According to ML-r2SCAN, HfGeO4 [I41/a] has a high-frequency dielectric constant of 4.3.